crystal; space group; case; functional; result
KSr2Cr2F11; I4/mmm; (103) surface; ML-r2SCAN+U; position of filled surface states above the valence band edge 0.93 eV
Ti2GaAsCO10; Cc; -; ML-r2SCAN + SOC; energy separation of the spin-split conduction bands 0.0 meV
orthorhombic yttrium oxycyanamide; Immm, orthorhombic; -; ML-r2SCAN meta-GGA; first-moment Debye temperature 889 K
V2Rh6Ru; C2/m; -; ML-r2SCAN meta-GGA; magnetic polarization J 0.053 T
cubic Mg3AuN; Pm-3m, cubic; -; ML-r2SCAN meta-GGA; Q_LSP (−ε′/ε″) at 633 nm 1.18
PrSn2PdPt3; P63mc; -; ML-r2SCAN meta-GGA; SOC-corrected formation energy -0.75 eV atom⁻¹
monoclinic Ca2Ta2MnO8; C2/c, monoclinic; -; ML-r2SCAN+U; universal anisotropic index 1.01
triclinic C24H42As2Cl2Pd; P-1, triclinic; -; ML-r2SCAN + SOC; energy separation of the spin-split conduction bands 0.0 meV
tetragonal TmSc3Nb4C6; I4/mmm, tetragonal; -; ML-r2SCAN meta-GGA; lightness in the CIE L*a*b* color space 71.7
monoclinic KTeS4; C2/c, monoclinic; -; ML-r2SCAN+rVV10 shifted to the HSE06 gap; Δn(589 nm) 1.01
tetragonal Cs5K4Au; I4/m, tetragonal; -; ML-r2SCAN meta-GGA; interband part of Im ε(ω) at a photon energy of 0.75 eV 5.07
Ti6SiGeB2; Pmn21; -; ML-r2SCAN meta-GGA; DOS(EF) 0.582 per eV per atom